crystal	symmetry	case	theory	result
Ta2MgO6	P42/m	at 300 K	ML-r2SCAN	isotopically pure κph 5 W/m·K
Sr4Ba2C9	C2/m	at 300 K	ML-r2SCAN	isotopically pure κph 2.5 W/m·K
Ac2SeSF2	P-3m1	at 300 K	ML-r2SCAN	isotopically pure κph 3 W/m·K
TiGaO3	Cc	at 300 K	ML-r2SCAN+U	isotopically pure κph 5 W/m·K
Cd3Zn3AlYAs14	P41	-	ML-r2SCAN+rVV10	average lattice thermal conductivity κL at 300 K without isotope scattering (Boltzmann transport equation, r2SCAN) 2.2 W/m·K
Cu2P2O7	Fdd2	at 300 K	ML-r2SCAN	isotopically pure κph 2.1 W/m·K
RhAlF6	R-3	at 300 K	ML-r2SCAN	isotopically pure κph 21 W/m·K
MgCd3Te4	I-42m	temperature: 300	ML-r2SCAN	average lattice thermal conductivity κL at 300 K without isotope scattering (Boltzmann transport equation, r2SCAN) 4 W/m·K
TaMg2YN4	Pmn21	at 300 K	ML-r2SCAN	isotopically pure κph 19 W/m·K
VRa2O2N2H	Pnma	-	ML-r2SCAN	average lattice thermal conductivity κL at 300 K without isotope scattering (Boltzmann transport equation, r2SCAN) 1.6 W/m·K
Mg4MnTe5	I-4	at 300 K	ML-r2SCAN+rVV10	isotopically pure κph 12 W/m·K
AuGaLa2O6	P21/c	temperature: 300	ML-r2SCAN	average lattice thermal conductivity κL at 300 K without isotope scattering (Boltzmann transport equation, r2SCAN) 4 W/m·K
CsAgHfS3	P21/m	at 300 K	ML-r2SCAN+rVV10	isotopically pure κph 1.4 W/m·K
GaSi6BN10	P21	-	ML-r2SCAN	average lattice thermal conductivity κL at 300 K without isotope scattering (Boltzmann transport equation, r2SCAN) 60 W/m·K
LiAgAl2Te4	I-4	at 300 K	ML-r2SCAN	isotopically pure κph 2.9 W/m·K
PdSrF4	I4/mcm	at 300 K	ML-r2SCAN	isotopically pure κph 5 W/m·K